Machine-learning estimates for materials that may not exist:

Li2Cu2O3 (P21/m); ML-hybrid DFT (HSE06); ε_inf 4.3
monolayer phosphorene/Ti3C2Cl2 interface; ML-r²SCAN+rVV10; rigid work of separation 0.3 J m-2